Surrogate-model predictions

Calculations on orthorhombic Mo$_{2}$C(101) on top of orthorhombic BaAg$_{2}$(011) with ML-r²SCAN+rVV10 yield a work of interfacial separation of 2 J/m².
With ML-r²SCAN+rVV10, we obtain for cubic Rb$_{2}$SnCl$_{6}$(100) on top of orthorhombic Si$_{2}$N$_{2}$O(110) a work of interfacial separation of 0.7 J/m².
Calculations on trigonal IrGe$_{4}$(10$\bar{1}$1) on top of trigonal PtSe$_{2}$(0001) with ML-r²SCAN+rVV10 yield a work of interfacial separation of 0.6 J/m².
Calculations on rhombohedral Ti$_{2}$O$_{3}$(0001) on top of cubic CdTe(111)B with ML-r²SCAN+rVV10 (remark: this method failed a lab check: work of separation) yield a work of interfacial separation of 0.5 J/m².
With ML-r²SCAN+rVV10, we obtain for CsCl-type LiTl(100) on top of hexagonal Hf$_{2}$S(10$\bar{1}$2) a work of interfacial separation of 2.4 J/m².
Calculations on a Ca(111) coating on FeB-structured TiB(210) with ML-r²SCAN+rVV10 (remark: this method has passed no lab check, and failed one on pairs that react) yield a work of separation (WoS) of 2.1 J/m².
With ML-r²SCAN+rVV10, we obtain for tetragonal BaNb$_{4}$O$_{6}$(001) on top of PbFCl-type BaHBr(001) (remark: this method failed a lab check: work of separation) a work of interfacial separation of 0.4 J/m².
With ML-r²SCAN+rVV10, we obtain for P6222 CrSi2(10-10) on P42/ncm AuBr(001) a work of interfacial separation of 1 J/m².